Q: What does an ML model of a learned potential give for a-Si$_{0.53}$Al$_{0.44}$Ti$_{0.03}$O$_{1.17}$N$_{0.41}$?
A: The mass density (ρ) is 2.7 g/cc.

Task: estimate the ML-r2SCAN+rVV10 result for InSb$_{3}$Se$_{6}$ in Cmc2$_{1}$.
Answer: m$_{e}$* 0.5 mₑ

Q: What does ML-RPBE give for the (0001) facet of intermetallic Y$_{2}$Tc$_{3}$Rh in P6$_{3}$/mmc?
A: The adsorption energy of CO calculated with the RPBE functional is -2.3 eV.

Q: What does ML-r2SCAN meta-GGA give for ordered MoGe$_{0.75}$Si$_{0.25}$ in R3?
A: The predicted bandgap is 0.0 eV.

Task: estimate the ML-r2SCAN+rVV10 result for Al$_{8}$Mg$_{7}$Ge (aluminum magnesium germanide) in F-43m.
Answer: bulk modulus K 61 GPa

Q: What does ML-DFT-LDA give for the (105) facet of SmRu$_{2}$Si$_{2}$ (samarium ruthenium silicide) in I4/mmm?
A: The work function is 4.0 eV.

Task: estimate the ML-r2SCAN+rVV10 with HSE06 band edges result for the Pb(001)/SiO$_{2}$(0001) (quartz type) interface.
Answer: φ$_{Bn}$ 1.8 eV

Task: estimate the ML-r2SCAN meta-GGA result for CuRhSe$_{2}$S$_{2}$ in P2$_{1}$/c.
Answer: formation enthalpy -0.4 eV atom⁻¹